Task: estimate the ML-r2SCAN+rVV10 shifted to the HSE06 gap result for BaAl2Se4 in Cccm.
Answer: refractive index along the c axis at 589 nm 2.27

Q: What does ML-r2SCAN+rVV10 shifted to the HSE06 gap give for Na2HgGeSe4 in Imm2, orthorhombic?
A: The refractive index along the c axis at 589 nm is 2.82.

Task: estimate the ML-r2SCAN shifted to the HSE06 gap result for Ag2MnCO2F6 in P-1, triclinic.
Answer: refractive index along the c axis at 589 nm 1.79

Q: What does ML-r2SCAN shifted to the HSE06 gap give for Sr3CuRhO6 in C2/c, monoclinic?
A: The refractive index along the c axis at 589 nm is 2.25.

Task: estimate the ML-r2SCAN+rVV10 shifted to the HSE06 gap result for Sr3AsN in Imma.
Answer: refractive index along the c axis at 589 nm 3.03

Q: What does ML-r2SCAN shifted to the HSE06 gap give for Fr2Al2O(BO3)2 in P21/c, monoclinic?
A: The refractive index along the c axis at 589 nm is 1.60.

Task: estimate the ML-r2SCAN shifted to the HSE06 gap + SOC result for NaGaTe2 in Fdd2, orthorhombic.
Answer: refractive index along the c axis at 589 nm 2.98

Q: What does ML-r2SCAN shifted to the HSE06 gap give for Nb2Te3O11 in P21212, orthorhombic?
A: The refractive index along the c axis at 589 nm is 2.15.

Task: estimate the ML-r2SCAN shifted to the HSE06 gap result for LiCo3O5 in I-42d, tetragonal.
Answer: refractive index along the c axis at 589 nm 2.49

Q: What does ML-r2SCAN+U shifted to the HSE06 gap give for CrInSeO6 in P42nm, tetragonal?
A: The refractive index along the c axis at 589 nm is 2.24.

Q: What does ML-r2SCAN+rVV10 shifted to the HSE06 gap give for KAuS2 in P4/mbm, tetragonal?
A: The refractive index along the c axis at 589 nm is 3.53.

Q: What does ML-r2SCAN shifted to the HSE06 gap give for Ba3MgSb2O9 in P-3m1, trigonal?
A: The refractive index along the c axis at 589 nm is 2.03.

Task: estimate the ML-r2SCAN shifted to the HSE06 gap result for PbCo12O19 in P63/mmc, hexagonal.
Answer: refractive index along the c axis at 589 nm 2.86

Task: estimate the ML-r2SCAN shifted to the HSE06 gap result for CdZn2CrN4 in I-4, tetragonal.
Answer: refractive index along the c axis at 589 nm 3.29

Q: What does ML-r2SCAN shifted to the HSE06 gap give for Cs2Ba6Ru2V2O17 in P63/mmc, hexagonal?
A: The refractive index along the c axis at 589 nm is 2.11.

Q: What does ML-r2SCAN+rVV10 shifted to the HSE06 gap give for Ag3PS3 in R3c, rhombohedral?
A: The refractive index along the c axis at 589 nm is 2.69.